Neural-network predictions for known or invented materials (not calculations).

Ru(0001) on SrF2(111) (fluorite structure) by ML-r2SCAN+rVV10 with HSE06 band edges => electron injection barrier 3.51 eV
Ru(0001)/KBr(110) stack by ML-r2SCAN+rVV10 with HSE06 band edges => electron injection barrier 2.08 eV
K(110)/quartz-structured GeO2(0001) stack by ML-r2SCAN+rVV10 with HSE06 band edges => electron injection barrier 0.05 eV
Rh(111)/BiOCl(001) stack by ML-r2SCAN+rVV10 with HSE06 band edges => electron injection barrier 0.05 eV
Al(001) on Sr-ended SrHfO3(010) (orthorhombic perovskite structure) by ML-r2SCAN+rVV10 with HSE06 band edges => electron injection barrier 1.44 eV
Cr(110)/SnO2(110) stack by ML-r2SCAN+rVV10 with HSE06 band edges => electron injection barrier -0.44 eV
Ta(110)/LiNbO3(11−20) stack by ML-r2SCAN+rVV10 with HSE06 band edges => electron injection barrier 0.77 eV
Ag(111)/LiNbO3(11−20) stack by ML-r2SCAN+rVV10 with HSE06 band edges => electron injection barrier 0.77 eV
CuZn(110)/BaO-terminated BaZrO3(001) stack by ML-r2SCAN+rVV10 with HSE06 band edges => electron injection barrier 1.88 eV
Pd(111)/YTaO4(010) stack by ML-r2SCAN+rVV10 with HSE06 band edges => electron injection barrier 1.75 eV
Ga(010)/Y2SiO5(001) stack by ML-r2SCAN+rVV10 with HSE06 band edges => electron injection barrier 3.02 eV
Cu(111)/ZnTiO3(10−14) stack by ML-r2SCAN+rVV10 with HSE06 band edges => electron injection barrier 1.41 eV
Pt(111)/ZnO(11−20) stack by ML-r2SCAN+rVV10 with HSE06 band edges => electron injection barrier 0.63 eV
Pt3Sn(111)/TiO2-terminated BaTiO3(001) stack by ML-r2SCAN+rVV10 with HSE06 band edges => electron injection barrier 0.40 eV
Rh(001)/PbF2(111) stack by ML-r2SCAN+rVV10 with HSE06 band edges => electron injection barrier 2.75 eV
Pb(111)/MgO(110) stack by ML-r2SCAN+rVV10 with HSE06 band edges => electron injection barrier 3.06 eV